compound; space group; case; functional; unrelaxed defect formation energy [eV]
SrSn; Cmcm; neutral Sr-site vacancy, strontium-rich environment; ML-r2SCAN meta-GGA; 2.33
Eu2P2Se6; P21/c; neutral Se vacancy, Se-rich; ML-r2SCAN meta-GGA; 1.54
Sr2TaN3; C2/c; neutral Sr-site vacancy, strontium-rich environment; ML-r2SCAN meta-GGA; 7.0
YCoGe3; I4mm; neutral Ge-site vacancy, germanium-rich environment; ML-r2SCAN meta-GGA; 1.34
Al8Sb7P; Amm2; neutral P-site vacancy, phosphorus-rich environment; ML-r2SCAN meta-GGA; 4.57
SiEuTe3; R-3; neutral Eu-site vacancy, europium-rich environment; ML-r²SCAN+rVV10; 3.78
SrZn2Sb2; P4/nmm; neutral Sb vacancy, Sb-rich; ML-r2SCAN meta-GGA; 1.52
LaCo5P3; Fd-3m; neutral Co-site vacancy, cobalt-rich environment; ML-r2SCAN meta-GGA; 0.86
GaVO4 (gallium vanadate); I41/amd; neutral O-site vacancy, oxygen-rich environment; ML-r2SCAN meta-GGA; 5.3
Ni3Cr; Pmmn; neutral Ni-site vacancy, nickel-rich environment; ML-r2SCAN meta-GGA; 1.54
BiScO3 (bismuth scandate); Pnma; neutral Bi-site vacancy, bismuth-rich environment; ML-r2SCAN meta-GGA; 8.0
NiRh2Se4; Fd-3m; neutral Se-site vacancy, selenium-rich environment; ML-r2SCAN meta-GGA; 2.86